Estimated by a model fitted to DFT

{"compound": "V₂GaC(101̄0) [P6₃/mmc]/InN(112̄0) [P6₃mc] stack", "method": "ML-predicted r²SCAN+rVV10", "remark": "this method failed a lab check: work of separation", "interface separation energy [J/m2]": 1.66}
{"compound": "WB₂(0001) [P6₃/mmc]/TaC(100) [Fm3̄m] stack", "method": "ML-predicted r²SCAN+rVV10", "interface separation energy [J/m2]": 4.32}
{"compound": "Ibam Ba2ZnBi2(010) on Fm-3m RbCl(100)", "method": "ML-predicted r²SCAN+rVV10", "interface separation energy [J/m2]": 0.3}
{"compound": "Cmcm AgCuS(010) on P4/nmm PrOI(001)", "method": "ML-predicted r²SCAN+rVV10", "interface separation energy [J/m2]": 0.29}
{"compound": "P63/mmc Be(0001) on P63/mcm Zr5Al3C(0001)", "method": "ML-predicted r²SCAN+rVV10", "interface separation energy [J/m2]": 3.2}
{"compound": "Ti₅Si₃(101̄0) [P6₃/mcm]/Rb₂TeCl₆(110) [Fm3̄m] stack", "method": "ML-predicted r²SCAN+rVV10", "remark": "this method failed a lab check: work of separation", "interface separation energy [J/m2]": 2.49}
{"compound": "Sr₃SiO(010) [Pnma]/AlF₃(011̄2) [R3̄c] stack", "method": "ML-predicted r²SCAN+rVV10", "interface separation energy [J/m2]": 1.44}
{"compound": "Pb(111)–BeAl₂O₄(101) interface", "method": "ML-predicted r²SCAN+rVV10", "remark": "this method failed a lab check: a work of adhesion's change between two substrates", "work of interfacial separation per unit area [J/m2]": 0.68}
{"compound": "Pm-3m MgPd(111) on Fm-3m Co2MnGa(110)", "method": "ML-predicted r²SCAN+rVV10", "interface separation energy [J/m2]": 2.98}
{"compound": "Sr₃V₂O₈(0001) [R3̄m]/MgO₂H₂(0001) [P3̄m1] stack", "method": "ML-predicted r²SCAN+rVV10", "interface separation energy [J/m2]": 1.03}
{"compound": "V₈N(100) [P4₂/mnm]/BaAgSb(112̄0) [P6₃/mmc] stack", "method": "ML-predicted r²SCAN+rVV10", "remark": "this method failed a lab check: work of separation", "interface separation energy [J/m2]": 2.34}
{"compound": "P-43m Cu3TaSe4(100) on I-4 ZnGa2Se4(100)", "method": "ML-predicted r²SCAN+rVV10", "interface separation energy [J/m2]": 0.37}
{"compound": "P21/c Pd7Se2(001) on Fm-3m SrO(100)", "method": "ML-predicted r²SCAN+rVV10", "remark": "this method failed a lab check: work of separation", "interface separation energy [J/m2]": 0.94}
{"compound": "ZrB₂(101̄1) [P6/mmm]/YPt₂(110) [Fd3̄m] stack", "method": "ML-predicted r²SCAN+rVV10", "interface separation energy [J/m2]": 3.28}
{"compound": "ZrRu(100) [Pm3̄m]/NdOCl(001) [P4/nmm] stack", "method": "ML-predicted r²SCAN+rVV10", "remark": "this method failed a lab check: work of separation", "interface separation energy [J/m2]": 0.92}
{"compound": "LaPt₂(110) [Fd3̄m]/ErAs(100) [Fm3̄m] stack", "method": "ML-predicted r²SCAN+rVV10", "interface separation energy [J/m2]": 2}